Calculated results with some random noise added

* baddeleyite-type HfO2, Sn_Hf substitution paired with yttrium in place of one hafnium atom: approximate HSE06 binding energy for Sn_Hf(0) + Y_Hf(0) → Sn_Hf–Y_Hf(0) 0.01 eV